Surrogate-model predictions

When N on C's site next to interstitial Be in C (Fd-3m) is calculated with ML-HSE06 (remark: shallow levels aren't counted), the thermodynamic charge transition level (+2/+1) from the valence band is 0.36 eV.
When Ga on Hf's site next to K on Zr's site in HfZrO4 (Pc) (an ordered alloy) is calculated with estimated HSE06 (remark: shallow levels aren't counted), the -2/-4 charge-state transition energy above the VBM is 2.21 eV.
We ran estimated HSE06 on Si replacing a Ge atom paired with an extra, interstitial C atom in diamond-cubic Ge (Fd-3m) (remark: shallow levels aren't counted) and found that its ε(+1/0) referenced to the valence band edge is 0.04 eV.
When the first-neighbour pair formed by an interstitial N atom and substitutional Ca on the Hf site in monoclinic HfO2 (P21/c) is calculated with ML-estimated HSE06 (remark: shallow levels aren't counted), the ε(-3/-5) above the valence band maximum is 4.14 eV.
When the nearest-neighbour pair of Ti on the Zr sublattice and Si at a site normally held by O in m-ZrO2 is calculated with estimated HSE06 (remark: shallow levels aren't counted), the E(+4/+2) − E_VBM is 2.67 eV.
When the nearest-neighbour pair of an interstitial Cu atom and B on the Mg sublattice in MgO (Fm-3m) is calculated with ML-HSE06 (remark: shallow levels aren't counted), the -1/-2 charge-state transition energy above the VBM is 6.32 eV.
We ran ML-HSE06 on a single Be atom replacing W immediately neighbouring a single Ni atom replacing W in 2H-WS2 (P63/mmc) (remark: shallow levels aren't counted) and found that its thermodynamic -1/-2 level above the valence band is 0.69 eV.
When the Sn-on-Ca substitution as a nearest neighbour of a single O atom replacing F in cubic CaF2 is calculated with estimated HSE06 (remark: shallow levels aren't counted), the +1/-1 level relative to the VBM is 6.19 eV.
We ran ML-estimated HSE06 on the Y_Ga-V_Ga complex in hexagonal GaN (remark: shallow levels aren't counted) and found that its transition level above valence band (0/-1) is 1.46 eV.
We ran ML-HSE06 on the Ba-on-In substitution immediately neighbouring Sn on the In sublattice in bixbyite In2O3 (Ia-3) (remark: shallow levels aren't counted) and found that its transition level above valence band (+1/0) is 0.54 eV.
We ran estimated HSE06 on a F atom occupying a C site paired with Pt on the Si site in 4H-SiC (remark: shallow levels aren't counted) and found that its 0/-1 charge-state transition energy above the VBM is 2.3 eV.
We ran ML-predicted HSE06 on B on Sc's site next to interstitial N in cubic Sc2O3 (Ia-3) (remark: shallow levels aren't counted) and found that its +1/-1 level relative to the VBM is 2.76 eV.
We ran estimated HSE06 on Ti occupying one Si site immediately neighbouring W on the Zr sublattice in zircon, ZrSiO4 (remark: shallow levels aren't counted) and found that its thermodynamic charge transition level (0/-1) from the valence band is 4.84 eV.
We ran ML-estimated HSE06 on Cd on the Ga sublattice and W at a site normally held by Ga side by side in 3C-GaP (remark: shallow levels aren't counted) and found that its transition level above valence band (0/-1) is 1.78 eV.
We ran ML-HSE06 on the P_O-V_Al pair in α-Al2O3 (R-3c) (remark: shallow levels aren't counted) and found that its thermodynamic charge transition level (-1/-2) from the valence band is 3.49 eV.
We ran ML-estimated HSE06 on a nearest-neighbor pair of a V_Si vacancy and Sc replacing a Si atom in sinoite (Si2N2O) (remark: shallow levels aren't counted) and found that its thermodynamic charge transition level (-1/-2) from the valence band is 3.26 eV.
When the Si_Al-Sn_Al pair in wurtzite AlN is calculated with estimated HSE06 (remark: shallow levels aren't counted), the position of the 0/-2 level above the VBM is 5.42 eV.
When B on the Ti sublattice directly beside the O_i defect in rutile TiO2 is calculated with estimated HSE06 (remark: shallow levels aren't counted), the E(+1/0) − E_VBM is 0.86 eV.
We ran ML-estimated HSE06 on the nearest-neighbour configuration of substitutional As on the Ge site and the Ca-on-Ge substitution in rutile GeO2 (remark: shallow levels aren't counted) and found that its energy of the 0/-1 transition above the valence band top is 0.99 eV.
We ran ML-estimated HSE06 on a complex of silver in place of one silicon atom and a fluorine atom at an interstitial site in c-Si (remark: shallow levels aren't counted) and found that its ε(+1/0) referenced to the valence band edge is 0.44 eV.
When a complex of the Ta_Sr substitutional defect and substitutional La on the Ti site at nearest-neighbour separation in tetragonal SrTiO3 is calculated with ML-HSE06 (remark: shallow levels aren't counted), the +3/+2 thermodynamic level (from VBM) is 0.5 eV.
When vanadium in an interstitial position paired with phosphorus at the germanium position in zinc-blende SiGe (ordered mixed crystal) is calculated with ML-estimated HSE (remark: shallow levels aren't counted), the transition level above valence band (+2/+1) is 0.44 eV.
We ran estimated HSE06 on the Ta_Si-Fe_i complex in beta-Si3N4 (P63/m) (remark: shallow levels aren't counted) and found that its thermodynamic -2/-3 level above the valence band is 5.46 eV.
When C on O's site next to F on O's site in rhombohedral LaAlO3 is calculated with ML-predicted HSE06 (remark: shallow levels aren't counted), the thermodynamic charge transition level (+5/+3) from the valence band is 2.3 eV.
When the first-neighbour pair formed by a single Be interstitial and Mg occupying one Hf site in HfSiO4 (I41/amd) is calculated with ML-HSE06 (remark: shallow levels aren't counted), the ε(+1/0) − E_V is 0.09 eV.
When the C_O-Y_Si complex in low quartz (SiO2) is calculated with ML-estimated HSE06 (remark: shallow levels aren't counted), the ε(+1/0) referenced to the valence band edge is 3.93 eV.
We ran ML-predicted HSE06 on substitutional Se on the O site and an extra Na atom between lattice sites side by side in β-Ga2O3 (remark: shallow levels aren't counted) and found that its +3/+1 ionization level above the VBM is 1.14 eV.
We ran surrogate HSE06 on the 1NN complex of C occupying one B site with Br occupying one N site in h-BN (P63/mmc) (remark: shallow levels aren't counted) and found that its location of ε(+3/+2) above the valence band edge is 1.3 eV.
We ran ML-estimated HSE06 on the Li_i-Li_i complex in zinc-blende GaAs (remark: shallow levels aren't counted) and found that its transition level above valence band (+2/0) is 1.26 eV.
When a nearest-neighbor pair of interstitial N and Ca replacing a Be atom in wurtzite BeO (P63mc) is calculated with ML-HSE06 (remark: shallow levels aren't counted), the thermodynamic charge transition level (+3/+2) from the valence band is 0.02 eV.
We ran ML-HSE06 on the Fe_Zn-N_O pair in InGaZnO4 (P2/m) (an ordered alloy) (remark: shallow levels aren't counted) and found that its transition level above valence band (0/-1) is 2.86 eV.